## Ba$_{2}$SiO$_{2}$Se$_{2}$ (I4/mmm), T = 300 K
ML-r2SCAN meta-GGA results
lattice thermal conductivity without isotope scattering: 3.8 W/(m·K)

## TaNb$_{4}$W$_{4}$ (I4/mmm)
ML-r2SCAN meta-GGA results
shear elastic modulus: 70 GPa

## Ga2AsIr2Ru4 (P63/mmc)
ML-PBEsol + spin-orbit coupling results
resistivity ρ at 300 K: 44.0 μΩ cm

## V$_{5}$Cr$_{4}$Al (P4/mmm)
ML-r2SCAN meta-GGA results
estimated VBM–CBM gap: 0.00 eV

## BL FeGa$_{2}$S$_{4}$
ML-r²SCAN+rVV10 results
remark: this method failed a lab check
work of separation W$_{sep}$: 0.263 J m-2

## film of Cr(110) on Sr-ended orthorhombic perovskite-type SrZrO$_{3}$(010)
ML-r²SCAN+rVV10 with HSE06 band edges results
n-type SBH: 1.29 eV

## Hf$_{37}$Ti$_{23}$Zr$_{22}$Fe$_{18}$ glass
ML-r2SCAN meta-GGA results
remark: a learned potential made the glass
formation energy: 0.09 eV atom⁻¹

## (10$\bar{1}$) Ba$_{2}$Pd$_{6}$SnAs surface (P2/c)
ML-RPBE results
COOH adsorption energy (RPBE): -0.97 eV

## S$_{47}$Se$_{22}$Sb$_{20}$Ge$_{11}$ glass
ML-r²SCAN+rVV10 results
remark: a learned potential made the glass
E: 16.9 GPa

## BaCeScSe$_{4}$ (Fddd)
ML-r²SCAN and r²SCAN+rVV10 results
static k value: 16.4

## BaAg$_{2}$ZrSe$_{4}$ (I222), T = 300 K
ML-r²SCAN+rVV10 results
lattice thermal conductivity without isotope scattering: 0.53 W/(m·K)

## SiO$_{2}$-Ta$_{2}$O$_{5}$-La$_{2}$O$_{3}$ glass (22.2 mol% Ta$_{2}$O$_{5}$ and 8.5 mol% La$_{2}$O$_{3}$, balance SiO$_{2}$)
ML-r2SCAN meta-GGA results
remark: a learned potential made the glass
formation energy: -3.04 eV atom⁻¹

## NbIn31P32 (P-43m), (100) surface, from the bulk band edges
ML-HSE06 hybrid DFT results
ionization potential: 4.95 eV

## Zr4GaC2 (P63/mmc), (11-22) surface
ML-r²SCAN+rVV10 results
work function φ: 3.54 eV

## Co$_{86}$Si$_{14}$ glass
ML-r2SCAN meta-GGA results
remark: a learned potential made the glass; the modulus is about 15% above a fully relaxed glass's
E: 165 GPa

## Ni$_{62}$Co$_{20}$Na$_{18}$ glass
ML-r2SCAN meta-GGA results
remark: a learned potential made the glass
mass per unit volume: 6.78 g/cc

## film of Mg(0001) on YB-ended aluminium diboride-type YB$_{2}$(11$\bar{2}$1)
ML-r²SCAN+rVV10 results
remark: this method failed a lab check
W$_{sep}$: 1.84 J m-2

## Y₂Zr₆AuN₆ (R3̄m, no. 166), (101̄1) face
ML-r2SCAN meta-GGA results
work function φ: 3.08 eV

## GeTe (R3m), substitutional aluminum impurity at the germanium site
ML-r²SCAN+rVV10 with HSE06 band edges results
remark: further charges may be stable
acceptor ionization energy (0/-1): 0.27 eV

## (10$\bar{1}$1) Tl$_{3}$Ga$_{5}$GeO$_{14}$ surface (R$\bar{3}$m)
ML-r2SCAN meta-GGA results
E$_{surf}$: 1.06 J m-2

## Co$_{2}$RuO$_{6}$ (P4/nmm)
ML-HSE06 hybrid DFT results
estimated VBM–CBM gap: 0.00 eV

## amorphous Al65Si35 oxynitride with 36% N
an ML model of a learned potential results
density (d): 2.88 g/cc

## RbLuS$_{2}$(10$\bar{1}$4) [R$\bar{3}$m] with a GaO$_{2}$H(100) [Pnma] overlayer
ML-r²SCAN+rVV10 results
remark: this method failed a lab check
W$_{sep}$: 0.59 J m-2

## Se$_{61}$Ga$_{27}$Sn$_{12}$ glass
ML-r2SCAN meta-GGA results
remark: a learned potential made the glass
static k value: 15.9